Machine-learning estimates, not calculations

surrogate HSE06 run on θ-Al2O3 [C2/m], Mo at an Al site next to P on the O site finished: charge-conserving binding energy for Mo_Al(+2) + P_O(+1) → Mo_Al–P_O(+3) = 0.02 eV
ML-HSE06 run on monoclinic ZrO2 [P21/c], In_Zr substitution paired with Se on the O site finished: binding energy of the neutral pair = 1.62 eV
surrogate HSE06 run on 3C-SiC [F-43m], Bi on C's site next to Pt on Si's site finished: complex binding energy, Bi_C(+1) + Pt_Si(+1) → Bi_C–Pt_Si(+2) = 0.77 eV
ML-predicted HSE06 run on monoclinic HfO2 [P21/c], nearest-neighbor pair of Ti substituting for Hf and Na replacing a Hf atom finished: energy released by the reaction Na_Hf(0) + Ti_Hf(0) → Na_Hf–Ti_Hf(0) = 0.48 eV
surrogate HSE06 run on Hf0.5Zr0.5O2 in hafnia's polar orthorhombic form, with Hf and Zr in alternate (001) planes, nearest-neighbor pair of a Li interstitial and Y at a Zr site finished: binding energy (positive if they attract) (between neutral defects) = 4.91 eV
estimated HSE06 run on low quartz (SiO2), Li_i defect and the Al_Si substitutional defect on neighbouring sites finished: binding energy evaluated at the conduction band's bottom = -0.27 eV
estimated HSE06 run on beta-Ga2O3 [C2/m], interstitial F next to an extra, interstitial Ga atom finished: pair binding energy for a Fermi level at the conduction band's bottom = 0.88 eV
ML-predicted hybrid DFT (HSE06) run on silicon, complex of a vanadium interstitial and a nitrogen interstitial finished: complex binding energy for neutral pair from neutral constituents (energy cost of separating the pair) = 2.41 eV
ML-estimated HSE06 run on quartz-type GeO2, nearest-neighbour pair of the C-on-O substitution and the Cu interstitial finished: binding energy evaluated at the host's own trapped hole's level = -1.99 eV
ML-estimated HSE06 run on β-Si3N4, P on Si's site next to Zn on Si's site finished: binding energy for all-neutral constituents = 5.03 eV
ML-predicted HSE06 run on 2H-WSe2 [P63/mmc], Fe_W-Mn_W pair finished: stabilization energy of the pair in Fe_W(0) + Mn_W(-1) → Fe_W–Mn_W(-1) = 0.3 eV
ML-HSE06 run on α-SnO [P4/nmm], C at a site normally held by O in the first coordination shell of Ge occupying one Sn site finished: binding energy of the +4 complex = 0.82 eV
ML-predicted HSE06 run on bixbyite In2O3, single N atom replacing O and an extra Cr atom between lattice sites side by side finished: binding energy of the +6 complex = -2.2 eV
ML-estimated HSE06 run on tetragonal SrTiO3 [I4/mcm], nearest-neighbor pair of interstitial chlorine and a vacancy on the oxygen site finished: binding energy at E_F = mid-gap = 0.46 eV
estimated HSE06 run on wurtzite GaN, Cu_i defect and substitutional F on the N site on neighbouring sites finished: fixed-charge binding energy (q = +1) = 1.27 eV
surrogate HSE06 run on wurtzite AlN, nearest-neighbour pair of an interstitial Li atom and a vacancy on the Al sublattice finished: reaction energy gain for v_Al(-3) + Li_i(+1) → v_Al–Li_i(-2) = 3.89 eV
ML-HSE06 run on rock-salt MgO, Ca substituting for Mg adjacent to a single H interstitial finished: binding energy (Fermi level at mid-gap) = 0.13 eV
estimated HSE06 run on bixbyite Sc2O3, Mn at a site normally held by Sc paired with substitutional Si on the O site at nearest-neighbour distance finished: binding energy for Mn_Sc(-1) + Si_O(0) → Mn_Sc–Si_O(-1) = 1.56 eV